Surrogate-model predictions

[ML-r2SCAN] rock-salt titanium nitride, vacancy-mediated Ga diffusion on the N sublattice: migration barrier = 3.65 eV
[surrogate HSE06] tetragonal zirconia, Ga(i) diffusion, q=+3: migration barrier = 1.99 eV
[estimated HSE06] GaSb (space group F-43m), vanadium migration by the interstitial mechanism, zinc-blende, charge 0: migration barrier = 0.95 eV
[surrogate HSE06] θ-alumina, Ag(i) diffusion, q=0: migration barrier = 0.23 eV
[surrogate r2SCAN] Pt (space group Fm-3m), Zn migration by the vacancy mechanism, fcc, on Pt's site, paired with a vacancy of Pt: migration barrier = 1.29 eV
[ML-r2SCAN] ZnSe (space group F-43m), Ti migration by the vacancy mechanism, zinc-blende, on Zn's site, paired with a vacancy of Zn, charge 0: migration barrier = 1.5 eV
[ML-HSE06] zinc-blende gallium phosphide, vacancy-mediated C diffusion on the P sublattice, q=0: migration barrier = 2.68 eV
[ML-predicted HSE06] bixbyite yttrium oxide, vacancy-mediated Cl diffusion on the O sublattice, q=+3: migration barrier = 1.67 eV